P21/c Co2Al9(001) on F-43m AlP(110) by ML-r2SCAN+rVV10 => interface dipole barrier -0.41 eV
AlP(110) (F-43m)/La2SiO5(100) (P21/c) interface by ML-r2SCAN+rVV10 => interface dipole barrier 2.53 eV
P-4m2 CdZnTe2(100) [zincblende (110)] on Fm-3m CeO2(110) by ML-r2SCAN+rVV10 => interface dipole barrier 1.75 eV
AlGa3N4(010) (Cm) [wurtzite (11-20)]/La2O3(0001) (P-3m1) interface by ML-r2SCAN+rVV10 => interface dipole barrier 1.29 eV
Ca2Ta2O7(100) (Fd-3m)/SnO2(100) (P42/mnm) interface by ML-r2SCAN+rVV10 => interface dipole barrier -0.49 eV
Ga4GeO8(20-1) (C2/m)/InBO3(10-14) (R-3c) interface by ML-r2SCAN+rVV10 => interface dipole barrier 0.98 eV
K(110) (Im-3m)/LiBr(100) (Fm-3m) interface by ML-r2SCAN+rVV10 => interface dipole barrier 0.44 eV
LaRu2(110) (Fd-3m)/MgO(100) (Fm-3m) interface by ML-r2SCAN+rVV10 => interface dipole barrier 1.35 eV
Fe(111) (Im-3m)/MoSe2(0001) (P63/mmc) interface by ML-r2SCAN+rVV10 => interface dipole barrier -0.57 eV
MoTe2(001) (P21/m)/Cu2CdSnTe4(001) (I-42m) interface by ML-r2SCAN+rVV10 => interface dipole barrier -0.10 eV
Ti3Al(0001) (P63/mmc)/CdSe(110) (F-43m) interface by ML-r2SCAN+rVV10 => interface dipole barrier 0.05 eV
Sn(101) (I41/amd)/BP(111)B (F-43m) interface by ML-r2SCAN+rVV10 => interface dipole barrier -1.27 eV
MgTi2O5(001) (Cmcm)/InSb(111)A (F-43m) interface by ML-r2SCAN+rVV10 => interface dipole barrier -0.51 eV
PbSe(100) (Fm-3m)/Zn2SiO4(21-31) (R-3) interface, coincidence cell 3 by ML-r2SCAN+rVV10 => interface dipole barrier -0.88 eV
PbS(100) (Fm-3m)/Tm2O3(110) (Ia-3) interface by ML-r2SCAN+rVV10 => interface dipole barrier 0.98 eV
ScSi(010) (Cmcm)/B6P(10-11) (R-3m) interface by ML-r2SCAN+rVV10 => interface dipole barrier -2.86 eV
ScPd3(100) (Pm-3m)/Sb2Te2Se(0001) (R-3m) interface by ML-r2SCAN+rVV10 => interface dipole barrier 0.24 eV
P63/mmc Tb(0001) on P4/nmm LaCuOSe(100) by ML-r2SCAN+rVV10 => interface dipole barrier 0.73 eV
Hf2Te(001) (C2/m)/SrSnO3(001) (Pnma) interface by ML-r2SCAN+rVV10 => interface dipole barrier -0.22 eV
Cr2AlC(0001) (P63/mmc)/CdS(111)A (F-43m) interface by ML-r2SCAN+rVV10 => interface dipole barrier 0.18 eV
Ti2AlN(0001) (P63/mmc)/BiO2(001) (C2/c) interface by ML-r2SCAN+rVV10 => interface dipole barrier -0.23 eV
AlN(10-10) (P63mc)/GaAs(100) (F-43m) interface by ML-r2SCAN+rVV10 => interface dipole barrier -0.52 eV
TmIn3(110) (Pm-3m)/La2Zr2O7(110) (Fd-3m) interface by ML-r2SCAN+rVV10 => interface dipole barrier 1.34 eV
MgO(100) (Fm-3m)/Ho2O3(110) (Ia-3) interface by ML-r2SCAN+rVV10 => interface dipole barrier 0.30 eV
LaH2(110) (Fm-3m)/PbZrO3(001) (Pbam) interface by ML-r2SCAN+rVV10 => interface dipole barrier -0.85 eV
GeO2(10-11) (P3121)/InGaN2(110) (Pmc21) [wurtzite (10-10)] interface by ML-r2SCAN+rVV10 => interface dipole barrier 1.89 eV
TaAs2(10-1) (C2/m)/Y2Ti2O7(110) (Fd-3m) interface by ML-r2SCAN+rVV10 => interface dipole barrier 1.45 eV
Pa(101) (I4/mmm)/As2Se3(010) (P21/c) interface by ML-r2SCAN+rVV10 => interface dipole barrier -1.23 eV
HfS2(0001) (P-3m1)/MgSe(100) (Fm-3m) interface by ML-r2SCAN+rVV10 => interface dipole barrier 0.02 eV
Ni3P(110) (I-4)/SrAl4O7(110) (C2/c) interface, coincidence cell 2 by ML-r2SCAN+rVV10 => interface dipole barrier 1.27 eV
ZnO(11-20) (P63mc)/BaTe2(101) (I4/mcm) interface, coincidence cell 2 by ML-r2SCAN+rVV10 => interface dipole barrier 0.63 eV
Ag3Sn(100) (Pmmn)/OsSi(100) (P213) interface by ML-r2SCAN+rVV10 => interface dipole barrier -0.38 eV